Estimates from a network trained on simulations

[ML-r2SCAN+rVV10] hexagonal vanadium aluminum carbide (0001)/spinel magnesium scandium sulfide (100) junction (remark: this method failed a lab check): separation work = 2.35 J/m2
[ML-r2SCAN+rVV10] cubic SrHg(100)/orthorhombic calcium zirconate (010) junction (remark: this method failed a lab check): separation work = 1.21 J/m2
[ML-r2SCAN+rVV10] cubic yttrium hexaboride (111)/tetragonal tin dioxide (110) junction, lattice match 2 (remark: this method failed a lab check): separation work = 1.65 J/m2
[ML-r2SCAN+rVV10] Fm-3m PrH2(111) on Pm-3m RuAl(110) (remark: this method failed a lab check): separation work = 2.56 J/m2
[ML-r2SCAN+rVV10] bcc chromium(100)/cubic lanthanum antimonide (100) junction (remark: this method failed a lab check): separation work = 1.63 J/m2
[ML-r2SCAN+rVV10] Fm-3m Pt(111) on Cmcm InI(010) (remark: this method failed a lab check): separation work = 1.39 J/m2
[ML-r2SCAN+rVV10] titanium disilicide (010) [Cmcm]/monoclinic zirconia(110) junction (remark: this method failed a lab check): separation work = 1.71 J/m2
[ML-r2SCAN+rVV10] P4/nmm InBi(001) on R-3 ZnGeO3(0001) (remark: this method failed a lab check): separation work = 0.49 J/m2